ML estimates for possibly hypothetical materials:

With ML-r2SCAN meta-GGA, we obtain for Cd2MgO3 in Imm2 an electronic permittivity by r2SCAN of 4.55. With ML-HSE06 hybrid DFT, we obtain for HoKTe$_2$ in R-3m, #166 an electronic permittivity of 5.80. Calculations on Cs2Sn2O3 in I213 with ML-r2SCAN meta-GGA yield an electronic permittivity of 4.27. Calculations on In$_4$MgTe$_7$ in P1, #1 with ML-HSEsol yield an electronic permittivity of 7.74. With ML-r2SCAN meta-GGA, we obtain for Pu$_2$Sn$_5$Te$_5$Pb$_3$O$_{30}$ in Cc, #9 an electronic permittivity by r2SCAN of 4.75. Calculations on W$_3$TiLi$_2$O$_{12}$ in R-3m, #166 with ML-r2SCAN meta-GGA yield an electronic permittivity by r2SCAN of 5.29. Calculations on CaCdSnO4 in Imma with ML-HSE06 hybrid DFT yield an electronic permittivity of 3.52. Calculations on Mg2AlSbO6 in I-4m2 with ML-HSE06 hybrid DFT yield an electronic permittivity of 3.25. With ML-HSE06 hybrid DFT, we obtain for Nb$_2$Ni$_4$O$_9$ in Fm-3c, #226 an electronic permittivity of 4.70. Calculations on HfMgAg$_2$O$_4$ in C2/m, #12 with ML-HSE06 hybrid DFT yield an electronic permittivity of 4.44. Calculations on SnAs$_2$O$_4$ in P2$_1$/c, #14 with ML-HSE06 hybrid DFT yield an electronic permittivity of 4.03. Calculations on Fe$_4$Mn$_3$Si$_6$O$_{24}$ in P-1, #2 with ML-HSE06 hybrid DFT yield an electronic permittivity of 4.00. With ML-r2SCAN meta-GGA, we obtain for FeKF$_4$ in P4/mmm, #123 an electronic permittivity of 2.37. Calculations on In$_2$Ag$_2$GeS$_6$ in Cc, #9 with ML-r2SCAN meta-GGA yield an electronic permittivity of 6.03. With ML-HSE06 hybrid DFT, we obtain for ScAgSe2 in P21/c an electronic permittivity of 8.8. Calculations on PtLi$_8$O$_6$ in R-3, #148 with ML-HSE06 hybrid DFT yield an electronic permittivity of 3.48.